Surrogate-model predictions

low quartz (silica), F incorporated on the O sublattice adjacent to an interstitial Li atom | surrogate HSE06 | Eb ((F_O–Li_i)^2+ from F_O^+ + Li_i^+, positive if bound): -1.11 eV
wurtzite GaN (P63mc), Si on Ga's site next to a vacancy of N | ML-predicted HSE06 | Eb ((Si_Ga–V_N)^0 from Si_Ga^+ + V_N^-, positive if bound): 0.29 eV
rutile SnO2 (P42/mnm), Li on Sn's site next to interstitial H | ML-HSE06 (remark: shallow levels aren't counted) | double donor level (2+/+) above Ev: 0.12 eV
InGaZnO4 (IGZO) (#10), K incorporated on the Ga sublattice adjacent to Te incorporated on the O sublattice, ordered alloy | surrogate HSE06 | Eb ((K_Ga–Te_O)^3+ from K_Ga^+ + Te_O^2+, positive if bound): 3.45 eV
HfSiO4 (I41/amd), C on O's site next to a vacancy of Si | estimated HSE06 | Eb (neutral pair from neutral constituents, positive if bound): 7.52 eV
Al2O3 (C2/m), P migration by the vacancy mechanism, θ-phase, on Al's site, paired with a vacancy of Al, charge -1 | ML-HSE06 | migration barrier: 3.79 eV
MoS2 (molybdenum disulfide) (#194), Ga_i migration, bulk 2H, 3+ charge state | ML-estimated HSE06 | migration barrier: 1.21 eV
4H-silicon carbide (#186), Si antisite on the C site adjacent to an interstitial Fe atom | ML-predicted HSE06 | Eb (neutral pair from neutral constituents, positive if bound): 0.35 eV
CuAu-I ordered In0.5Ga0.5As, Na incorporated on the In sublattice adjacent to P incorporated on the As sublattice, ordered alloy | ML-estimated HSE06 (remark: shallow levels aren't counted) | acceptor level (0/−) above Ev: 0.12 eV
TiO2 (titanium dioxide) (#141), Cl_i migration, anatase, 3+ charge state | estimated r2SCAN | migration barrier: 1.35 eV
monoclinic hafnium oxide (#14), Sc incorporated on the Hf sublattice adjacent to an interstitial Mn atom | estimated HSE06 | Eb ((Sc_Hf–Mn_i)^+ from Sc_Hf^- + Mn_i^2+, positive if bound): 0.87 eV
ordered Hf0.5Zr0.5O2 (#7), N incorporated on the O sublattice adjacent to an interstitial Cr atom, ordered alloy | surrogate HSE06 (remark: shallow levels aren't counted) | donor level (+/0) below Ec: 2.19 eV